Formula & Symmetry & Theory & ε″ (interband, 5 eV) \\
\hline
NbSn & P2$_1$3, no. 198 & ML-DFT (r2SCAN) & 14.0 \\